{"compound": "Hf2N2Te", "space_group": "I4/mmm, No. 139", "system": "(103) face, from the bulk band edges", "method": "ML-r2SCAN", "VBM depth below vacuum [eV]": 4.5}
{"compound": "monolayer HfSe2 on IrTe2", "method": "ML-r2SCAN+rVV10 with HSE06 band edges", "remark": "this method failed a lab check", "φBn [eV]": 0.3}
{"compound": "HoCoSe3", "space_group": "Pnma, No. 62", "method": "ML-HSE06", "remark": "4f levels left out", "predicted band gap Eg [eV]": 0.5}
{"compound": "ScHfCu4", "space_group": "F-43m, No. 216", "system": "(100) face", "method": "ML-r2SCAN", "workfunction [eV]": 3.8}